Machine-learning estimates, not calculations

crystal & method & remark & result \\
\hline
Ni(001)/PdSi(011) interface & ML-predicted r2SCAN+rVV10 & this method has passed no lab check, and failed one on pairs that react & work of separation (WoS) 3.74 J m-2 \\
Ir(110) on trigonal La2O3(01-11) & ML-predicted r2SCAN+rVV10 & this method failed a lab check: work of separation & work of interfacial separation 1.8 J m-2 \\
Ti2C(110) on PtGe2(010) & ML-predicted r2SCAN+rVV10 & - & work of interfacial separation 3.65 J m-2 \\
I4/mmm Ba2ZnN2(110) on Immm Sr2PdO3(001) & ML-predicted r2SCAN+rVV10 & - & work of interfacial separation 0.69 J m-2 \\
Nb3Sn(110) on Ta2GaC(0001) & ML-predicted r2SCAN+rVV10 & - & work of interfacial separation 4.55 J m-2 \\
Pnma Ir2Si(010) on Ama2 Sr2SnS4(100) & ML-predicted r2SCAN+rVV10 & this method failed a lab check: work of separation & work of interfacial separation 0.86 J m-2 \\
TiN(001)/MgTiO3(0001) interface & ML-predicted r2SCAN+rVV10 & this method failed a lab check: a work of adhesion's change between two substrates & work of separation (WoS) 0.93 J m-2 \\
hexagonal Si3N4(11-20) on Te(10-10) & ML-predicted r2SCAN+rVV10 & - & work of interfacial separation 0.99 J m-2 \\